Surrogate-model predictions

Crystal & Symmetry & Case & Functional & Remark & Result \\
\hline
monoclinic HfO2 & P21/c & Mo on Hf's site next to Re on Hf's site & ML-predicted HSE06 & - & E$_{bind}$ (positive if bound) for Fermi level at the host's own trapped hole's level -1.22 eV \\
alpha-Al2O3 & R-3c & C on Al's site next to Te on O's site & estimated HSE06 & - & E$_{bind}$ (positive if bound) for C$_{\mathrm{Al}}$[2+] + Te$_{\mathrm{O}}$[3+] ⇌ (C$_{\mathrm{Al}}$–Te$_{\mathrm{O}}$)[5+] 1.43 eV \\
monoclinic ZrO$_{2}$ & P2$_{1}$/c & interstitial Mo diffusion, q = +3 & surrogate HSE06 & - & migration barrier 2.52 eV \\
C & Fd-3m & Au migration by the vacancy mechanism, diamond-cubic, on C's site, paired with a vacancy of C, charge +1 & ML-HSE06 & - & migration barrier 7.88 eV \\
CdTe (cadmium telluride) & - & migration of the Sc$_{\mathrm{Cd}}$–V$_{\mathrm{Cd}}$ pair, q = -1 & ML-predicted r2SCAN & - & migration barrier 1.21 eV \\
4H-SiC & P6$_{3}$mc & migration of the Cd$_{\mathrm{Si}}$–V$_{\mathrm{Si}}$ pair, q = -2 & surrogate HSE06 & - & migration barrier 3.56 eV \\
CuAu-type GaInAs$_{2}$ & - & complex of substitutional Sb on the Ga site and substitutional Te on the As site (Sb$_{\mathrm{Ga}}$–Te$_{\mathrm{As}}$), ordered alloy structure & ML-predicted HSE06 & shallow levels aren't counted & (3+/+) charge transition level above the VBM 0.36 eV \\
MgO (magnesium oxide) & - & complex of substitutional Sn on the Mg site and C at an interstitial site (Sn$_{\mathrm{Mg}}$–C$_{\mathrm{i}}$) & ML-predicted HSE06 & shallow levels aren't counted & (5+/4+) charge transition level above the VBM 0.29 eV \\
Ge & - & complex of Cu at an interstitial site and Li at an interstitial site (Cu$_{\mathrm{i}}$–Li$_{\mathrm{i}}$) & ML-HSE06 & - & E$_{bind}$ (positive if bound) for Cu$_{\mathrm{i}}$[+] + Li$_{\mathrm{i}}$[+] + 2 e⁻ ⇌ (Cu$_{\mathrm{i}}$–Li$_{\mathrm{i}}$)[0] 0.08 eV \\
InGaZnO4 & P2/m & Sn on In's site next to Sr on Ga's site, an ordered alloy & ML-HSE06 & - & E$_{bind}$ (positive if bound) for Sn$_{\mathrm{In}}$[+] + Sr$_{\mathrm{Ga}}$[+] ⇌ (Sn$_{\mathrm{In}}$–Sr$_{\mathrm{Ga}}$)[2+] -0.09 eV \\
Si & - & complex of a substitutional Zn dopant and Fe at an interstitial site (Zn$_{\mathrm{Si}}$–Fe$_{\mathrm{i}}$) & surrogate HSE06 & - & E$_{bind}$ (positive if bound) for neutral pair from neutral constituents 1.72 eV \\
HfZrO$_{4}$ (hafnium zirconium oxide) & Pc & complex of substitutional Na on the Zr site and substitutional Si on the O site (Na$_{\mathrm{Zr}}$–Si$_{\mathrm{O}}$), ordered alloy structure & ML-estimated HSE06 & - & E$_{bind}$ (positive if bound) for Na$_{\mathrm{Zr}}$[3-] + Si$_{\mathrm{O}}$[2-] ⇌ (Na$_{\mathrm{Zr}}$–Si$_{\mathrm{O}}$)[5-] -0.88 eV \\
AlAs (aluminum arsenide) & - & interstitial Mo diffusion, q = 0 & ML-r2SCAN & - & migration barrier 1.59 eV \\
anatase TiO2 & I41/amd & Ag on Ti's site next to Ga on Ti's site & ML-HSE06 & shallow levels aren't counted & (2-/4-) charge transition level above the VBM 1.87 eV \\
low quartz (SiO$_{2}$) & - & complex of substitutional B on the Si site and substitutional Be on the Si site (B$_{\mathrm{Si}}$–Be$_{\mathrm{Si}}$) & estimated HSE06 & shallow levels aren't counted & (2-/3-) charge transition level above the VBM 4.97 eV \\
GaN (gallium nitride) & - & complex of substitutional Si on the Ga site and Cu at an interstitial site (Si$_{\mathrm{Ga}}$–Cu$_{\mathrm{i}}$) & surrogate HSE06 & - & E$_{bind}$ (positive if bound) for Si$_{\mathrm{Ga}}$[+] + Cu$_{\mathrm{i}}$[2+] ⇌ (Si$_{\mathrm{Ga}}$–Cu$_{\mathrm{i}}$)[3+] -1.01 eV \\
hexagonal La$_{2}$O$_{3}$ & P-3m1 & interstitial Ta diffusion, q = +1 & estimated r2SCAN & - & migration barrier 1.39 eV \\
β-Ga$_{2}$O$_{3}$ & C2/m & interstitial Ni diffusion, q = +3 & estimated r2SCAN & - & migration barrier 0.48 eV \\
zinc-blende BN & F-43m & interstitial Co diffusion, q = 0 & estimated HSE06 & - & migration barrier 0.74 eV \\
rhombohedral AlLaO$_{3}$ & R-3c & complex of substitutional W on the La site and Fe at an interstitial site (W$_{\mathrm{La}}$–Fe$_{\mathrm{i}}$) & ML-HSE06 & shallow levels aren't counted & (5+/4+) charge transition level below the CBM 3.53 eV \\
HfSiO4 & I41/amd & Ge on Hf's site next to Sc on Hf's site & surrogate HSE06 & - & E$_{bind}$ (positive if bound) for neutral pair from neutral constituents 0.29 eV \\
β-Si$_{3}$N$_{4}$ & - & complex of substitutional Hf on the Si site and Li at an interstitial site (Hf$_{\mathrm{Si}}$–Li$_{\mathrm{i}}$) & estimated HSE06 & shallow levels aren't counted & (0/-) charge transition level above the VBM 4.17 eV \\
Cu2O & Pn-3m & Sn migration by the interstitial mechanism, cuprite, charge +4 & ML-estimated HSE06 & - & migration barrier 1.08 eV \\
rutile SnO$_{2}$ & - & complex of substitutional Ta on the Sn site and Cr at an interstitial site (Ta$_{\mathrm{Sn}}$–Cr$_{\mathrm{i}}$) & estimated HSE06 & - & E$_{bind}$ (positive if bound) for E$_{F}$ at midgap -0.65 eV \\